Estimates for ideal, clean interfaces

We ran surrogate r2SCAN+rVV10 on Fm-3m HoS(100) on R-3m MoB2(10-14) and found that its work of separation is 2 J/m².

When orthorhombic Sr2PdO3 (001) on top of aragonite-type LaBO3 (100) is calculated with surrogate r2SCAN+rVV10, the work of separation is 0.9 J/m².

We ran surrogate r2SCAN+rVV10 on rhombohedral NaHF2 (11-20) on top of tetragonal ZrO2 (100) and found that its work of separation is 1.2 J/m².

When P6/mmm HfB2(0001) on P63/mmc Ti(10-11) is calculated with surrogate r2SCAN+rVV10, the work of separation is 7 J/m².

We ran surrogate r2SCAN+rVV10 on the C-terminated ζ-Fe2N-structured W2C (110)/Mg (0001) interface (remark: this method has passed no lab check, and failed one on pairs that react) and found that its work of separation is 2.4 J/m².

We ran surrogate r2SCAN+rVV10 on fcc Pd (100) on top of hcp Os (10-10) and found that its work of separation is 5 J/m².

We ran surrogate r2SCAN+rVV10 on orthorhombic LaRh (010) on top of tetragonal Ta2Se (001) and found that its work of separation is 1 J/m².

When cubic Cs2TeCl6 (111) on top of c-BN (110) is calculated with surrogate r2SCAN+rVV10, the work of separation is 0.3 J/m².